Surrogate-model predictions

surrogate HSE06 run on α-germanium, pair made of an Al substitutional and the C interstitial (Al_Ge–C_i) finished: complex binding energy (Al_Ge′ + C_i^× -> (Al_Ge-C_i)′, isolated defects minus complex) = 0.61 eV
surrogate HSE06 run on α-gallium(III) nitride, pair made of an Al dopant on a Ga site and a Na dopant on a Ga site (Al_Ga–Na_Ga) finished: complex binding energy (Al_Ga^× + Na_Ga^× -> (Al_Ga-Na_Ga)^×, isolated defects minus complex) = 0.09 eV
ML-predicted HSE06 run on ferroelectric orthorhombic hafnia, pair made of an Al dopant on a Hf site and an In dopant on a Hf site (Al_Hf–In_Hf) finished: complex binding energy (Al_Hf′ + In_Hf′ -> (Al_Hf-In_Hf)′′, isolated defects minus complex) = 0.01 eV
ML-predicted HSE06 run on β-silicon nitride, pair made of a Lu dopant on a Si site and a Si-site vacancy (Lu_Si–V_Si) finished: complex binding energy (Lu_Si′ + V_Si′ -> (Lu_Si-V_Si)′′, isolated defects minus complex) = 1.11 eV
ML-HSE06 run on 4H-silicon carbide (space group P63mc, hexagonal), pair made of a Cd dopant on a Si site and a Mg dopant on a Si site (Cd_Si–Mg_Si) finished: complex binding energy (Cd_Si′ + Mg_Si^× -> (Cd_Si-Mg_Si)′, isolated defects minus complex) = 0.34 eV
estimated HSE06 run on bixbyite indium(III) oxide, pair made of an Al dopant on an In site and a Se dopant on an O site (Al_In–Se_O) finished: complex binding energy (Fermi level in the middle of the gap, isolated defects minus complex) = 0.8 eV
estimated HSE06 run on wurtzite aluminum nitride (space group P63mc, hexagonal), pair made of a Ca dopant on an Al site and a Sn dopant on an Al site (Ca_Al–Sn_Al) finished: complex binding energy (Ca_Al′ + Sn_Al^• -> (Ca_Al-Sn_Al)^×, isolated defects minus complex) = 0.53 eV
ML-estimated HSE06 run on zincblende SiGe, pair made of a P dopant on a Si site and a Se dopant on a Si site (P_Si–Se_Si), ordered alloy phase finished: complex binding energy (P_Si^• + Se_Si^• -> (P_Si-Se_Si)^••, isolated defects minus complex) = -0.19 eV